Estimated by a model fitted to DFT

With ML-predicted HSE06, we obtain for an extra Na atom between lattice sites with C on the O sublattice as its nearest neighbour in polar orthorhombic HfO2 [Pca21] a binding energy (positive if they attract) (C_O(-2) + Na_i(+1) → C_O–Na_i(-1)) of 0.71 eV.
With ML-estimated HSE06, we obtain for a nearest-neighbor pair of a gallium atom at an interstitial site and the nitrogen vacancy in wurtzite GaN a complex binding energy for total charge +2 of 2.1 eV.
Calculations on S on P's site next to a vacancy of P in zinc-blende GaP with ML-HSE06 yield a defect-pair binding energy for S_P(+1) + v_P(-2) → S_P–v_P(-1) of 0.97 eV.
Calculations on the Bi_Si-Cr_i pair in Si-I with ML-HSE06 yield a binding energy (positive if they attract) (between neutral defects) of 0.26 eV.
Calculations on the Cr_i-H_i pair in wurtzite ZnO [P63mc] with estimated HSE06 yield a fixed-charge binding energy for Cr_i(+2) + H_i(+1) → Cr_i–H_i(+3) of -0.75 eV.
Calculations on the Lu_C-O_C complex in 4H-SiC with surrogate HSE06 yield a complex binding energy, Lu_C(0) + O_C(+2) → Lu_C–O_C(+2) of 1.28 eV.
Calculations on the P_Te-Be_i pair in zinc-blende ZnTe with ML-estimated HSE06 yield a binding energy evaluated at the conduction band's bottom of 0.4 eV.
With estimated HSE06, we obtain for Ge at a Si site beside Cd substituting for Si in α-quartz SiO2 a defect-pair binding energy for Cd_Si(0) + Ge_Si(0) → Cd_Si–Ge_Si(0) of 0.27 eV.
With estimated HSE06, we obtain for a Mg_Al substitution beside Fe at an Al site in wurtzite AlN a binding energy in the neutral charge state of 0.5 eV.
Calculations on a complex of Be on the Zn sublattice and N on the O sublattice at nearest-neighbour separation in InGaZnO4 [P2/m] (an ordered alloy) with ML-estimated HSE06 yield a binding energy (positive if they attract) (Be_Zn(0) + N_O(0) → Be_Zn–N_O(0)) of -0.01 eV.
Calculations on interstitial K in the first coordination shell of one Mg atom in place of a host Zr atom in HfZrO4 [Pc] (an ordered alloy) with ML-estimated HSE06 yield a binding energy (positive if they attract) (Fermi level at the conduction band's bottom) of 0.48 eV.
With ML-predicted HSE06, we obtain for a complex of a selenium atom occupying an arsenic site and the arsenic vacancy in zinc-blende GaAs a binding energy when E_F lies at the valence band's top of -0.18 eV.
Calculations on Li at an Al site beside substitutional Br on the O sublattice in sapphire (Al2O3) with ML-HSE06 yield a binding energy (positive if they attract) (Br_O(+2) + Li_Al(+1) → Br_O–Li_Al(+3)) of 2.28 eV.
With estimated HSE06, we obtain for the F_N-K_Si pair in orthorhombic Si2N2O a binding energy (positive if they attract) (F_N(0) + K_Si(-2) → F_N–K_Si(-2)) of 3.82 eV.
Calculations on a complex of Fe replacing a Ga atom and a Ni_i interstitial in beta-Ga2O3 with ML-predicted HSE06 yield a binding energy (positive if they attract) (Fe_Ga(0) + Ni_i(+1) → Fe_Ga–Ni_i(+1)) of 0.3 eV.
With ML-predicted HSE06, we obtain for a nearest-neighbor pair of an iron atom at an interstitial site and selenium substituting for carbon in C [Fd-3m] a binding energy (positive if they attract) (Se_C(0) + Fe_i(0) → Se_C–Fe_i(0)) of 2.01 eV.
Calculations on substitutional Sn on the Si site immediately neighbouring Be at an interstitial site in SiGe, ordered as zinc blende (the real alloy is random) with estimated HSE06 yield a complex binding energy with E_F at mid-gap of 0.19 eV.
With estimated HSE06 hybrid DFT, we obtain for vanadium in an interstitial position adjacent to a substitutional zirconium impurity at the silicon site in beta-silicon nitride [P6_3/m, No. 176] an E_bind (positive means attraction) for Zr_Si′ + vanadium_i′ ⇌ (Zr_Si–vanadium_i)′′ of 1.11 eV.
With ML-predicted HSE06, we obtain for substitutional Be on the In sublattice paired with Si on the P site in zinc-blende InP [F-43m] a binding energy (positive if they attract) (Fermi level at mid-gap) of -0.32 eV.
Calculations on a Zr atom occupying an In site next to a H atom at an interstitial site in CuAu-I ordered InGaAs2 (an ordered alloy) with ML-predicted HSE06 yield a fixed-charge binding energy (q = +2) of -0.23 eV.
With ML-predicted HSE06, we obtain for gallium on the magnesium site paired with a carbon atom at an interstitial site in MgO [Fm-3m] a pair binding energy (Ga_Mg(+1) + C_i(+4) → Ga_Mg–C_i(+5)) of -1.5 eV.